Machine-learning estimates, not calculations

Compound & Theory & Work of separation per unit area [J m⁻²] \\
\hline
PtSb(10-11) (P6$_{3}$/mmc)/Ti$_{3}$InN(100) (Pm-3m) stack & ML-estimated r2SCAN+rVV10 & 3.5 \\